Approximate values from a learned model for real and hypothetical materials (not simulated directly):

ML-r²SCAN+rVV10 gives orthorhombic Ca$_{3}$AlAs$_{3}$ [Pnma, #62] an electron band mass of 0.4 m_0. ML-r²SCAN predicts that amorphous Si72Mg28 oxynitride with 36% N (remark: a learned potential made the glass) has a form. energy of -2.2 eV atom⁻¹. ML-r²SCAN+U predicts that monoclinic MgCd$_{2}$Pb$_{3}$S$_{6}$O$_{24}$ [C2/c, #15] has an effective hole mass of 7 m_0. ML-r²SCAN gives NaMn2ZnNi5P7 [P-1] (remark: without LO-TO splitting) a highest phonon wavenumber at q = 0 (without LO–TO splitting) of 423 cm^-1. ML-HSE06 with spin–orbit coupling predicts that the junction between In$_{0.5}$Ga$_{0.5}$As$_{0.9375}$Sb$_{0.0625}$ and Al$_{0.625}$Ga$_{0.375}$As$_{0.5625}$Sb$_{0.4375}$ grown on InP(001) (remark: this method failed a lab check) has a CBO (Al$_{0.625}$Ga$_{0.375}$As$_{0.5625}$Sb$_{0.4375}$ − In$_{0.5}$Ga$_{0.5}$As$_{0.9375}$Sb$_{0.0625}$) of 1.0 eV. ML-r²SCAN predicts that the (100) surface of MoCrB [Pmma] has a work function φ of 4.4 eV. ML-r²SCAN+rVV10 gives monoclinic C$_{13}$H$_{20}$O$_{5}$ (10$\bar{3}$) [P2$_{1}$, #4] a surface energy of 0.1 J/m2. ML-r²SCAN predicts that triclinic Ta$_{3}$Co$_{2}$B$_{6}$Ru$_{4}$ [P1, #1] has an ω$_{p}$ of 2.3 eV.